Estimates for ideal, clean interfaces

Fm-3m LaSb (100)/Pnma Pt₂Ge₃ (100) stack
functional: estimated r2SCAN+rVV10
W_sep: 1.69 J/m^2

P6₃/m Nb₃Se₄ (10-10)/Fm-3m SrO (100) stack
functional: estimated r2SCAN+rVV10
remark: this method failed a lab check: work of separation
W_sep: 0.86 J/m^2

CuAu (101)/Ti-terminated CaTiO₃ (010) stack
functional: estimated r2SCAN+rVV10
remark: this method failed a lab check: a work of adhesion's change between two substrates
W_sep: 0.92 J/m^2

Pbam Ti₉Se₂ (010)/P6₃/m Nb₃S₄ (11-20) stack
functional: estimated r2SCAN+rVV10
W_sep: 1.63 J/m^2